Task: estimate the ML-r2SCAN result for LiYb(SO4)2 in P21/m (remark: without LO-TO splitting).
Answer: highest-frequency Γ mode without LO–TO splitting 1289 cm^-1

Task: estimate the ML-r2SCAN with hybrid band edges result for amorphous NdYO3 on GaN (remark: a learned potential made the glass; this method failed a lab check; 4f levels left out).
Answer: conduction-band offset ΔE_c (barrier for electrons) 1.40 eV

Q: What does ML-r2SCAN+rVV10 give for bilayer TaNi2Te2 (remark: this method failed a lab check)?
A: The work of adhesion (W_ad) is 0.371 J/m2.

Task: estimate the ML-r2SCAN with HSE06 band edges result for a Mg2Y/CdS (10-10) Schottky contact (remark: this method failed a lab check).
Answer: n-type barrier height -0.18 eV

Q: What does ML-r2SCAN+rVV10 give for W12Cl17As3O7 in I41md, no. 109?
A: The valence-band hole effective mass is 7.1 m_e.

Task: estimate the ML-r2SCAN result for the (010) surface of K6Se4S2O21 in P1.
Answer: surface energy 0.20 J/m2

Task: estimate the ML-HSE06 + spin-orbit coupling result for In0.1875Ga0.8125As0.6875Sb0.3125/Zn0.5625Mg0.4375S on InP(001) (remark: this method failed a lab check).
Answer: conduction band step from In0.1875Ga0.8125As0.6875Sb0.3125 to Zn0.5625Mg0.4375S 0.56 eV

Q: What does ML-r2SCAN+rVV10 with HSE06 band edges give for 1L-PbI2 on a ZrSiSe electrode (remark: this method failed a lab check)?
A: The n-type barrier height is 0.70 eV.

Q: What does ML-HSE06 + spin-orbit coupling give for the AlAs/In0.125Ga0.875As0.75P0.25 interface, coherently strained to (001)-oriented GaP0.5625Sb0.4375 (remark: this method failed a lab check)?
A: The conduction band step from AlAs to In0.125Ga0.875As0.75P0.25 is -0.20 eV.

Q: What does ML-r2SCAN give for SmNiSi in Pnma, no. 62?
A: The electron-phonon resistivity at 300 K is 73 μΩ·cm.

Task: estimate the ML-r2SCAN result for BiTh2TaO8 in C2, no. 5 (remark: without LO-TO splitting).
Answer: highest-frequency Γ mode without LO–TO splitting 745 cm^-1

Task: estimate the ML-r2SCAN result for Ti5SiGe4 in P4/m, no. 83.
Answer: enthalpy of formation -0.65 eV per atom

Task: estimate the ML-r2SCAN result for the (10-10) surface of Am2BiSe in P63/mmc.
Answer: WF 3.68 eV

Q: What does ML-r2SCAN with hybrid band edges give for amorphous Ho2Si2O7 on monolayer MoS2 (remark: a learned potential made the glass; this method failed a lab check; 4f levels left out)?
A: The conduction-band offset ΔE_c (barrier for electrons) is 2.96 eV.

Task: estimate the ML-r2SCAN with HSE06 band edges result for Sn_Si in ZnBeSi2N4 in I-4, no. 82 (remark: further charges may be stable).
Answer: charge-state transition level (0/-) referenced to the VBM 4.96 eV

Q: What does ML-r2SCAN+U give for a neutral O vacancy in Ac3Ni2MnO9 in P-3m1 (O-rich)?
A: The E_f is 1.67 eV.

Task: estimate the ML-r2SCAN result for Li2Y3In5GePt in P-3m1.
Answer: K_0 68 GPa

Task: estimate the ML-r2SCAN+rVV10 with HSE06 band edges result for Tm on Zn's site in Mg3ZnTe4 in P-43m (remark: further charges may be stable; 4f levels left out).
Answer: charge-state transition level (+/0) referenced to the VBM 2.68 eV

Q: What does ML-r2SCAN+rVV10 with HSE06 band edges give for 1L-PdSe2 on a NiTe2 electrode (remark: this method failed a lab check)?
A: The n-type barrier height is 0.92 eV.

Task: estimate the ML-r2SCAN with HSE06 band edges result for a Cd/ZnO (10-10) Schottky contact (remark: this method failed a lab check).
Answer: n-type barrier height 0.08 eV

Q: What does ML-r2SCAN+rVV10 give for V_O (q = 0) in BaPb2O3 in Immm, no. 71 (O-rich growth conditions)?
A: The E_f is 3.70 eV.

Q: What does ML-r2SCAN give for Ca9Y3Pt2 in Pnma, no. 62?
A: The predicted energy gap is 0.00 eV.

Task: estimate the ML-r2SCAN+rVV10 with HSE06 band edges result for Mg on Si's site in Ga4Ge3SiSe4 in P-3m1 (remark: further charges may be stable).
Answer: charge-state transition level (+/0) referenced to the VBM 0.06 eV

Task: estimate the ML-r2SCAN+rVV10 result for MnSbSe2Cl in C2/m, no. 12.
Answer: enthalpy of formation -0.81 eV per atom